CoNb3(PO4)6 (space group P1, no. 1) by ML-r2SCAN+U => elastic shear modulus 38.7 GPa
In4Bi3Te (space group I-42m, no. 121) by ML-r2SCAN+rVV10 => elastic shear modulus 6.9 GPa